Calculated results with some random noise added

Task: estimate the approximate HSE06 result for a complex of an Al atom occupying a Hf site and Sr at a Hf site in HfZrO4 (Pc) (an ordered alloy) (remark: the host may rearrange around Al_Hf–Sr_Hf(-1)).
Answer: fixed-charge binding energy (q = -1) 1.57 eV

Task: estimate the approximate HSE06 result for O at an interstitial site as a nearest neighbour of the O_i defect in monoclinic HfO2 (P21/c).
Answer: +2/+1 level below the conduction band minimum 4.89 eV

Q: What does approximate r2SCAN give for the 0 state of Pt on interstitial sites in rock-salt MgO?
A: The hopping barrier for long-range diffusion (in all three dimensions) is 0.88 eV.

Q: What does approximate r2SCAN give for Au migration by the vacancy mechanism in TaC (Fm-3m) (rock-salt, on Ta's site, paired with a vacancy of Ta)?
A: The activation energy for migration (in all three dimensions) is 4.27 eV.

Task: estimate the approximate HSE06 result for P on Si's site next to P on Si's site in β-Si3N4 (P63/m).
Answer: binding energy of the neutral pair 2.86 eV

Task: estimate the approximate HSE06 result for the first-neighbour pair formed by one Mg atom in place of a host Si atom and the Al_Si substitutional defect in 4H-SiC (P63mc).
Answer: binding energy associated with Al_Si(-1) + Mg_Si(+1) → Al_Si–Mg_Si(0) 0.68 eV

Q: What does approximate HSE06 give for Zn replacing an Al atom paired with the Al vacancy in α-Al2O3 (remark: Zn_Al–v_Al(-4) may not be converged; Zn_Al–v_Al can rearrange into a lower defect; v_Al can rearrange into a lower defect)?
A: The binding energy (positive if they attract) (Zn_Al(-1) + v_Al(-3) → Zn_Al–v_Al(-4)) is -1.19 eV.

Task: estimate the approximate HSE06 result for S_i [-2] in rhombohedral LiTaO3 (remark: In r2SCAN a form with the displaced host atom further from the guest, or the host further rearranged, lies up to 0.3 eV below the lowest compact form; The lowest form's or the saddle's largest moves, in the smaller cell and then in HSE06, add up to over 0.8 Å, so HSE06's value is less sure).
Answer: rate-limiting migration barrier (along [1 -1 -1]) 0.26 eV

Task: estimate the approximate HSE06 result for a vacancy left by a missing W atom and a vacancy on the W sublattice on neighbouring sites in tungstenite (WS2) (P63/mmc) (remark: v_W–v_W(-2) may not be converged).
Answer: pair binding energy for a Fermi level at mid-gap 1.56 eV

Q: What does approximate HSE06 give for Y on Al's site next to interstitial N in wurtzite AlN?
A: The binding energy of the complex formed via Y_Al(0) + N_i(0) → Y_Al–N_i(0) is 0.27 eV.

Q: What does approximate HSE06 give for a nearest-neighbor pair of tin at an indium site and magnesium in place of one indium atom in zinc-blende InP?
A: The binding energy (positive if they attract) (Fermi level at mid-gap) is 0.27 eV.

Q: What does approximate HSE06 give for the first-neighbour pair formed by the Mg-on-B substitution and S substituting for N in cubic BN?
A: The binding energy of the 0 complex is -0.07 eV.

Task: estimate the approximate r2SCAN result for Be_int in charge state +2 in zinc-blende ZnS.
Answer: migration enthalpy (in all three dimensions) 1.29 eV

Task: estimate the approximate r2SCAN result for Cu_Ni bound to a nearest-neighbour Ni vacancy in Ni (Fm-3m) (fcc).
Answer: migration enthalpy (in all three dimensions) 0.92 eV

Task: estimate the approximate HSE06 result for the nearest-neighbour pair of a vacancy on the Ga sublattice and the Sn_Ga substitutional defect in beta-Ga2O3 (C2/m) (remark: Sn_Ga–v_Ga can rearrange into a lower defect).
Answer: 0/-2 thermodynamic level (from VBM) 2.3 eV

Task: estimate the approximate HSE06 result for N on O's site next to a vacancy of O in InGaZnO4 (P2/m) (an ordered alloy).
Answer: binding energy, neutral complex from neutral partners 1.28 eV

Task: estimate the approximate HSE06 result for the +2 state of interstitial W in hexagonal La2O3.
Answer: diffusion barrier (within the (0 0 1) plane) 1.61 eV

Q: What does approximate HSE06 give for Ti on the Zr sublattice adjacent to substitutional La on the Zr site in monoclinic ZrO2 (P21/c) (remark: the host may rearrange around La_Zr–Ti_Zr(+2); the host may rearrange around La_Zr(+1))?
A: The binding energy (positive if they attract) (La_Zr(+1) + Ti_Zr(+1) → La_Zr–Ti_Zr(+2)) is 0.13 eV.

Task: estimate the approximate HSE06 result for the first-neighbour pair formed by interstitial H and Ga at a site normally held by Zn in wurtzite ZnO (P63mc).
Answer: binding energy of the neutral pair -1.02 eV

Task: estimate the approximate HSE06 result for the nearest-neighbour pair of an extra O atom between lattice sites and a single Si vacancy in c-Si.
Answer: (0/-1) level measured from the valence band maximum 0.68 eV

Task: estimate the approximate HSE06 result for a H atom at an interstitial site beside substitutional Sn on the Ga sublattice in wurtzite GaN.
Answer: binding energy (positive if they attract) (Sn_Ga(+1) + H_i(-1) → Sn_Ga–H_i(0)) 0.86 eV

Q: What does approximate HSE06 give for Si substituting for As directly beside the B monovacancy in cubic BAs?
A: The fixed-charge binding energy (q = -2) is 0.16 eV.

Q: What does approximate HSE06 give for potassium in place of one tin atom next to potassium at a tin site in alpha-SnO?
A: The complex binding energy with E_F at the valence band's top is -0.22 eV.

Task: estimate the approximate r2SCAN result for vacancy-assisted Cr on Cu sites (with V_Cu) in Cu (Fm-3m) (fcc).
Answer: rate-limiting migration barrier (in all three dimensions) 1.01 eV

Q: What does approximate HSE06 give for one P atom in place of a host Si atom adjacent to the Ga_Si substitutional defect in alpha-quartz SiO2 (P3221)?
A: The binding energy of the complex formed via Ga_Si(-1) + P_Si(+1) → Ga_Si–P_Si(0) is 1.46 eV.

Q: What does approximate r2SCAN give for the 0 state of Cr in interstitial configuration in orthorhombic YF3 (unpaired electrons: 4)?
A: The hopping barrier for long-range diffusion (along [0 1 0]) is 0.41 eV.

Q: What does approximate HSE06 give for one N atom in place of a host O atom immediately neighbouring the O vacancy in bixbyite In2O3?
A: The equilibrium binding energy at mid-gap is 0.07 eV.

Task: estimate the approximate HSE06 result for Mg on the Ga sublattice next to O on the As sublattice in zinc-blende GaAs (remark: the host may rearrange around O_As(-1)).
Answer: binding energy at E_F = the conduction band's bottom 1.38 eV

Task: estimate the approximate HSE06 result for the Be_C substitutional defect next to the Si_C substitutional defect in C (Fd-3m).
Answer: location of ε(-1/-2) above the valence band edge 4.39 eV

Task: estimate the approximate HSE06 result for Sc on Zn moving with a neighbouring V_Zn, q = -1 in ZnTe (F-43m) (zinc-blende).
Answer: hopping barrier for long-range diffusion (in all three dimensions) 1.33 eV

Q: What does approximate HSE06 give for the As-on-Si substitution immediately neighbouring an extra H atom between lattice sites in zinc-blende SiGe (an ordered alloy) (remark: As_Si–H_i(0) can rearrange into a lower defect; As_Si–H_i can rearrange into a lower defect)?
A: The equilibrium binding energy at the conduction band's bottom is 0.99 eV.

Task: estimate the approximate HSE06 result for P on Ge's site next to Sb on Ge's site in diamond-cubic Ge (Fd-3m).
Answer: reaction energy gain for P_Ge(+1) + Sb_Ge(+1) + 2 e⁻ → P_Ge–Sb_Ge(0) 0.06 eV